Estimated by a model fitted to DFT

{"formula": "zinc-blende GaSb", "case": "interstitial Pd in the +2 charge state", "xc": "ML-r2SCAN", "migration barrier [eV]": 0.54}
{"formula": "bulk 2H-MoS2", "case": "Mg on Mo's site next to Nb on Mo's site", "xc": "ML-HSE06", "remark": "shallow levels aren't counted", "thermodynamic 0/-1 level above the valence band [eV]": 0.12}
{"formula": "B4 ZnO", "case": "complex of La substituting for Zn and a N_i interstitial", "xc": "ML-predicted HSE06", "remark": "shallow levels aren't counted", "energy of the +2/+1 transition above the valence band top [eV]": 0.4}
{"formula": "bixbyite In2O3", "case": "nearest-neighbor pair of Sc at an In site and substitutional Mg on the In sublattice", "xc": "ML-HSE06", "remark": "shallow levels aren't counted", "0/-1 level, VBM-referenced [eV]": 0.93}
{"formula": "rhombohedral LaAlO3", "sg": "R-3c", "case": "substitutional Zr on the La site in the first coordination shell of La occupying one O site", "xc": "ML-HSE06", "remark": "shallow levels aren't counted", "transition level above valence band (0/-1) [eV]": 5.08}
{"formula": "HfSiO4", "case": "Ta_i^+1, zircon-type", "xc": "ML-predicted HSE06", "kinetic barrier to long-range diffusion [eV]": 0.74}
{"formula": "polar orthorhombic HfO2", "case": "Cu atom at an interstitial site carrying total charge 0", "xc": "estimated r2SCAN", "long-range migration barrier [eV]": 1.2}
{"formula": "BAs", "sg": "F-43m", "case": "Br migration by the interstitial mechanism, zinc-blende, charge +1", "xc": "ML-estimated HSE06", "migration energy [eV]": 1.78}
{"formula": "h-BN", "case": "Be on B's site next to In on B's site", "xc": "ML-HSE06", "remark": "shallow levels aren't counted", "0/-1 level, VBM-referenced [eV]": 1.75}
{"formula": "θ-Al2O3", "case": "Na(Al) diffusing via V(Al) in charge state -5", "xc": "surrogate r2SCAN", "long-range migration barrier [eV]": 2.69}
{"formula": "Ta", "sg": "Im-3m", "case": "Cd hopping via vacancies, bcc, on Ta's site, paired with a vacancy of Ta", "xc": "ML-estimated r2SCAN", "diffusion barrier [eV]": 1.03}
{"formula": "Si", "case": "B in interstitial configuration with charge +3, diamond-cubic", "xc": "ML-estimated HSE06", "migration energy [eV]": 0.49}
{"formula": "hexagonal La2O3", "sg": "P-3m1", "case": "Ca at a site normally held by La paired with the Y_La substitutional defect at nearest-neighbour distance", "xc": "ML-estimated HSE06", "pair binding energy for a Fermi level at the conduction band's bottom [eV]": -0.11}
{"formula": "cubic diamond (C)", "case": "substitutional As on the C site and an interstitial Ni atom on neighbouring sites", "xc": "ML-HSE06", "binding energy when E_F lies at mid-gap [eV]": 0.2}
{"formula": "anatase TiO2", "sg": "I41/amd", "case": "In on Ti's site next to interstitial vanadium (V, which isn't a vacancy)", "xc": "ML-estimated DFT-HSE06", "remark": "shallow levels aren't counted", "ε(0/−1) − E_v [eV]": 3.48}
{"formula": "bulk 2H-WS2", "case": "first-neighbour pair formed by Fe substituting for W and the O_i defect", "xc": "estimated HSE06", "neutral-state association energy [eV]": 0.28}
{"formula": "ZrO2", "sg": "P21/c", "case": "interstitial Cr [+2], monoclinic", "xc": "ML-estimated r2SCAN", "kinetic barrier to long-range diffusion [eV]": 2.73}
{"formula": "zinc-blende ZnS", "sg": "F-43m", "case": "nearest-neighbor pair of an extra, interstitial O atom and a Li interstitial", "xc": "surrogate HSE06", "remark": "shallow levels aren't counted", "distance of the +1/-1 level below the conduction band [eV]": 1.9}
{"formula": "α-quartz SiO2", "case": "nearest-neighbour configuration of the Zn_Si substitutional defect and the Zr-on-Si substitution", "xc": "ML-predicted HSE06", "neutral binding energy [eV]": 1.02}
{"formula": "InGaZnO4", "sg": "P2/m", "case": "P_In-P_In complex, an ordered alloy", "xc": "ML-estimated HSE06", "remark": "shallow levels aren't counted", "+4/+2 ionization level above the VBM [eV]": 2.22}
{"formula": "4H-SiC", "case": "Al on the C site paired with N replacing a Si atom", "xc": "estimated HSE06", "remark": "shallow levels aren't counted", "transition level above valence band (+2/+1) [eV]": 0.37}
{"formula": "2H-AlN", "case": "nearest-neighbor pair of Na in place of one Al atom and B in place of one Al atom", "xc": "surrogate HSE06", "binding energy (attraction positive) for B_Al(+1) + Na_Al(0) → B_Al–Na_Al(+1) [eV]": 1}
{"formula": "CdTe", "case": "+3 state of the Ti interstitial, zinc-blende", "xc": "ML-HSE06", "long-range migration barrier [eV]": 1.24}
{"formula": "β-Ga2O3", "sg": "C2/m", "case": "O_i defect and one N atom in place of a host O atom on neighbouring sites", "xc": "ML-HSE06", "energy released by the reaction N_O(0) + O_i(0) → N_O–O_i(0) [eV]": 0.65}
{"formula": "CuAu-type InGaAs2", "case": "nearest-neighbor pair of a missing gallium atom and calcium in place of one gallium atom, an ordered alloy", "xc": "estimated HSE06", "remark": "shallow levels aren't counted", "energy of the 0/-1 transition above the valence band top [eV]": 0.07}
{"formula": "Cu2O", "sg": "Pn-3m", "case": "Sn replacing a Cu atom next to substitutional Sr on the Cu sublattice", "xc": "estimated HSE06", "binding energy for all-neutral constituents [eV]": 0.91}
{"formula": "zinc-blende GaAs", "case": "Te on the As site paired with Y on the Ga site", "xc": "ML-estimated HSE06", "charge-neutral pair binding energy [eV]": 0.05}
{"formula": "rutile GeO2", "sg": "P42/mnm", "case": "C on O's site next to interstitial vanadium (V, which isn't a vacancy)", "xc": "estimated DFT-HSE06", "E_bind (neutral defects, energy released on pairing) [eV]": 3.77}
{"formula": "ZnTe", "sg": "F-43m", "case": "Sn_Zn substitution paired with a C_i interstitial", "xc": "ML-HSE06", "remark": "shallow levels aren't counted", "E(+2/+1) − E_VBM [eV]": 0.63}
{"formula": "zinc-blende InP", "sg": "F-43m", "case": "complex of Al on the In site and a Ga atom occupying a P site", "xc": "estimated HSE06", "remark": "shallow levels aren't counted", "transition level above valence band (-1/-2) [eV]": 1.21}
{"formula": "diamond-cubic Ge", "sg": "Fd-3m", "case": "complex of a Li atom occupying a Ge site and a Ni_i interstitial", "xc": "estimated HSE06", "fixed-charge binding energy (q = -3) [eV]": 0.38}
{"formula": "2H-WSe2", "case": "Ga_W-Ga_W complex", "xc": "estimated HSE06", "binding energy with the Fermi level at mid-gap [eV]": -0.03}